Every entry in this file is a machine-learned estimate of what the listed functional would return, not a calculated or measured result. Some random noise has been added.

Within ML-estimated HSE06, the neutral complex binding energy for a pair of adjacent defects in SrTiO3 (I4/mcm) comprising one Zr atom in place of a host Sr atom and one Pd atom in an interstitial position comes to 1.9 eV.
For interstitial vanadium where ZrGe2 (C49) meets Ge(001) (remark: an idealized interface), the segregation energy (energy change on moving the dopant from inside the semiconductor to its most stable interface site) at the ML-estimated r2SCAN level of theory is -3.02 eV.
Entry for the nearest-neighbour configuration of the Li interstitial and substitutional Au on the Zr site in monoclinic ZrO2: ML-estimated HSE06 defect binding energy (pair and separate parts all uncharged, positive means bound) = 4.65 eV.
In the case of W(110) on Sr-ended SrVO3(001) (cubic perovskite structure) with 2.3e14 atoms/cm² of Zr where the two meet (remark: this method has passed no lab check, and failed one on pairs that react), the work of separation from ML-estimated r2SCAN+rVV10 is 0.81 J/m2.
According to ML-estimated r2SCAN, the solute segregation energy (energy with the dopant at its preferred interface site less that with it in the semiconductor) for Ga substituting for Ge located at the Ge(110)/TiNiGa boundary (remark: an idealized interface) equals -0.43 eV.
